Crystal  Space group  Functional  Result
Mg8Ag15Sn5Bi12  P3m1, trigonal  ML-r2SCAN+rVV10  product of resistivity and electron mean free path along the least favourable axis 73 ×10⁻¹⁶ Ω m²
Cu4V2In  R-3m, rhombohedral  ML-r²SCAN  average interband dielectric loss factor ε″ over the 800–2500 nm band 34.6
ordered Ba0.8Sr0.2Br2  I4/m, tetragonal  ML-r2SCAN+rVV10 shifted to the HSE06 gap  n_c(589 nm) 1.84
Sc3ZnAg2Al3  P-62m  ML-r²SCAN  ρ × λ (best axis) 12.7 ×10⁻¹⁶ Ω m²